# Values estimated by a neural network for known or invented materials (not first-principles results)

We ran ML-r2SCAN meta-GGA on (Cs,Dy)Ox-inserted amorphous SiO₂/HfO₂ (inserted cations: 75% Cs, 25% Dy) (remark: a learned potential made the glass; this method failed a lab check; the HfO2 is largely crystalline) and found that its Vth shift is -1.769 V.